Surrogate-model predictions

With surrogate HSE06, we obtain for Ti occupying one Ca site paired with a single F vacancy at nearest-neighbour distance in fluorite CaF2 (remark: shallow levels aren't counted) a ε(0/-1) − E_V of 8.56 eV.
Calculations on a complex of chlorine at a nitrogen site and zirconium replacing an aluminum atom in wurtzite AlN [P63mc] with estimated HSE06 yield a defect-pair binding energy for Cl_N(+2) + Zr_Al(0) → Cl_N–Zr_Al(+2) of 0.5 eV.
Calculations on a N_i interstitial beside a vacancy on the hafnium site in monoclinic HfO2 with surrogate HSE06 (remark: shallow levels aren't counted) yield a transition level above valence band (-2/-3) of 3.33 eV.
With ML-estimated HSE06, we obtain for interstitial Sn atoms in charge state +2 in Cu2O [Pn-3m] (cuprite) an energy barrier for diffusion (excluding formation) of 0.84 eV.
With surrogate HSE06, we obtain for the nearest-neighbour configuration of Cd substituting for Al and Y occupying one Al site in alpha-Al2O3 [R-3c] a pair binding energy (Cd_Al(0) + Y_Al(0) → Cd_Al–Y_Al(0)) of 0.28 eV.
Calculations on Si at a site normally held by C as a nearest neighbour of the Li interstitial in C [Fd-3m] with ML-predicted HSE06 yield a reaction energy gain for Si_C(0) + Li_i(-1) → Si_C–Li_i(-1) of 1.14 eV.
With ML-estimated HSE06, we obtain for interstitial Zr carrying total charge +2 in 4H-SiC a migration energy of 2.37 eV.
Calculations on the C_O-Fe_i pair in rutile TiO2 with ML-HSE06 yield an energy gain upon C_O(-2) + Fe_i(0) → C_O–Fe_i(-2) of 0.34 eV.
Calculations on a single Y atom replacing Ga with Ba substituting for Ga as its nearest neighbour in wurtzite GaN with ML-predicted HSE06 (remark: shallow levels aren't counted) yield a transition level for +1/0 relative to the VBM of 0.64 eV.
Calculations on the Mn_i defect with a single P atom replacing Zn as its nearest neighbour in zinc-blende ZnSe with ML-predicted HSE06 (remark: shallow levels aren't counted) yield a E(+1/0) − E_VBM of 1.25 eV.
Calculations on one F atom in place of a host O atom adjacent to the Sc-on-Si substitution in hafnon, HfSiO4 with ML-HSE06 yield a binding energy for F_O(+1) + Sc_Si(-1) → F_O–Sc_Si(0) of 1.15 eV.
Calculations on Fe at a Mg site next to a La atom occupying a Mg site in rock-salt MgO with ML-estimated HSE06 yield a complex binding energy, Fe_Mg(+1) + La_Mg(+1) → Fe_Mg–La_Mg(+2) of -0.33 eV.
Calculations on Mg on the Ga sublattice next to the Ag-on-Ga substitution in β-Ga2O3 [C2/m] with ML-HSE06 (remark: shallow levels aren't counted) yield a transition level below conduction band (-1/-2) of 2.28 eV.
Calculations on the nearest-neighbour pair of Re on the Ga sublattice and the Sn-on-Ga substitution in zinc-blende GaSb with surrogate HSE06 yield a binding energy (positive if they attract) (Re_Ga(+1) + Sn_Ga(+1) → Re_Ga–Sn_Ga(+2)) of -0.14 eV.
Calculations on Ba substituting for Zr paired with K in place of one Zr atom in monoclinic ZrO2 with surrogate HSE06 (remark: shallow levels aren't counted) yield a 0/-1 thermodynamic level (from VBM) of 0.94 eV.
Calculations on the nearest-neighbour configuration of Ta on the Hf sublattice and one Ti atom in place of a host Hf atom in Hf0.5Zr0.5O2 in hafnia's polar orthorhombic form, with Hf and Zr in alternate (001) planes with ML-estimated HSE06 (remark: shallow levels aren't counted) yield an energy of the -4/-5 transition above the valence band top of 5.53 eV.
Calculations on H on the Co site paired with a Co vacancy in Co (hcp) with ML-estimated r2SCAN yield an energy barrier for diffusion (excluding formation) of 0.59 eV.
With surrogate HSE06, we obtain for B replacing a Si atom paired with Y at a Si site in beta-Si3N4 [P63/m] a binding energy (positive if they attract) (B_Si(0) + Y_Si(0) → B_Si–Y_Si(0)) of 1.32 eV.
Calculations on a defect pair of interstitial H and interstitial vanadium in diamond cubic Si [Fd-3m] with surrogate HSE06 yield a binding energy Eb for EF at the VBM (isolated defects minus complex) of 0.48 eV.
With surrogate HSE06, we obtain for the 1NN complex of Sr substituting for Sn with S at a site normally held by O in rutile SnO2 (remark: shallow levels aren't counted) a ε(0/-2) referenced to the valence band edge of 2.25 eV.
With ML-predicted HSE06, we obtain for a complex of Zn substituting for Sn and P occupying one Sn site at nearest-neighbour separation in litharge-type SnO (remark: shallow levels aren't counted) a location of ε(0/-1) above the valence band edge of 0.36 eV.
With ML-predicted HSE06, we obtain for a F_O substitution next to interstitial Cu in α-quartz SiO2 (remark: shallow levels aren't counted) a ε(0/-2) measured down from the conduction band edge of 0.66 eV.
With ML-estimated HSE06, we obtain for a single N atom replacing O adjacent to Cl on the O sublattice in sinoite (Si2N2O) (remark: shallow levels aren't counted) a transition level for 0/-2 relative to the VBM of 4.99 eV.
Calculations on C_As with a neighbouring V_As in the +2 charge state in zinc-blende AlAs with ML-estimated HSE06 yield a migration barrier of 2.39 eV.
With ML-estimated HSE06, we obtain for interstitial Si diffusion in CdTe [F-43m] (zinc-blende, charge +4) a kinetic barrier to long-range diffusion of 1.35 eV.
With ML-HSE06, we obtain for a complex of a Ti_Zn substitution and Zr in place of one Zn atom in sphalerite (ZnS) a pair binding energy at total charge +2 of 0.33 eV.
With estimated HSE06, we obtain for an Al_Ge substitution next to substitutional In on the Ge sublattice in rutile GeO2 (remark: shallow levels aren't counted) a transition level above valence band (0/-1) of 0.66 eV.
Calculations on a complex of Mn in place of one B atom and a Cu atom at an interstitial site in h-BN [P63/mmc] with ML-predicted HSE06 yield a binding energy (attraction positive) for Mn_B(-1) + Cu_i(0) → Mn_B–Cu_i(-1) of 1.84 eV.
With ML-HSE06, we obtain for titanium substituting for gallium beside tin replacing a gallium atom in zinc-blende GaP [F-43m] a binding energy with pair and constituents neutral of 0.74 eV.
With surrogate HSE06, we obtain for W substituting for In adjacent to Lu on the Zn sublattice in crystalline InGaZnO4, with Ga and Zn ordered in rows a neutral-state association energy of -0.17 eV.
Calculations on the nearest-neighbour pair of the Li_i defect and Ni at an interstitial site in wurtzite ZnO with ML-estimated HSE06 yield a binding energy at E_F = the valence band's top of -0.92 eV.
Calculations on Ta interstitial carrying total charge +5 in hexagonal La2O3 with ML-r2SCAN yield a hopping barrier for long-range diffusion of 1.78 eV.